Estimates for ideal, clean interfaces

Calculations on cubic Pb(100)/monoclinic InNbO4(11-1) with ML-r2SCAN+rVV10 (remark: this method failed a lab check: work of separation) yield a work of interfacial separation of 0.48 J m-2.

With ML-r2SCAN+rVV10, we obtain for hexagonal WN(10-10)/monoclinic CaAl4O7(100) (remark: this method failed a lab check: work of separation) a work of interfacial separation of 0.92 J m-2.

Calculations on cubic LiI(100)/tetragonal Sr4P2O(001) with ML-r2SCAN+rVV10 yield a work of interfacial separation of 0.51 J m-2.

With ML-r2SCAN+rVV10, we obtain for tetragonal FePt(100)/hexagonal LiPd(10-10) a work of interfacial separation of 3.29 J m-2.

With ML-r2SCAN+rVV10, we obtain for monoclinic CuAl(11-2)/cubic Fe(100) a work of interfacial separation of 3.68 J m-2.

With ML-r2SCAN+rVV10, we obtain for cubic Ta(100)/orthorhombic PtGe(011) a work of interfacial separation of 3.82 J m-2.

Calculations on Im-3m Fe(110) on P6/mmm BaAg5(11-21) with ML-r2SCAN+rVV10 yield a work of interfacial separation of 2.31 J m-2.

Calculations on cubic PrHg(111)/cubic RbBr(110) with ML-r2SCAN+rVV10 (remark: this method failed a lab check: work of separation) yield a work of interfacial separation of 0.47 J m-2.

Calculations on P4/nmm LaSF(101) on Fm-3m CaF2(110) with ML-r2SCAN+rVV10 yield a work of interfacial separation of 0.66 J m-2.

With ML-r2SCAN+rVV10, we obtain for orthorhombic Mo2C(010)/cubic LaMg3(111) a work of interfacial separation of 3.66 J m-2.

Calculations on cubic NiAl(110)/tetragonal CoPt(100) with ML-r2SCAN+rVV10 yield a work of interfacial separation of 3.47 J m-2.

Calculations on Pb(001) on Ni2Si(100) (Co2Si structure) with ML-r2SCAN+rVV10 (remark: this method has passed no lab check, and failed one on pairs that react) yield a work of separation (WoS) of 1.88 J m-2.

Calculations on hexagonal Mg(10-10)/trigonal Rb2PtC2(10-10) with ML-r2SCAN+rVV10 (remark: this method failed a lab check: work of separation) yield a work of interfacial separation of 0.45 J m-2.

With ML-r2SCAN+rVV10, we obtain for P6/mmm LaCu2(0001) on P6/mmm HfB2(10-11) a work of interfacial separation of 3.23 J m-2.

With ML-r2SCAN+rVV10, we obtain for orthorhombic YGe(010)/cubic SrCl2(110) (remark: this method failed a lab check: work of separation) a work of interfacial separation of 0.64 J m-2.

Calculations on orthorhombic CrB4(101)/orthorhombic Ru5Si3(110) with ML-r2SCAN+rVV10 yield a work of interfacial separation of 4.22 J m-2.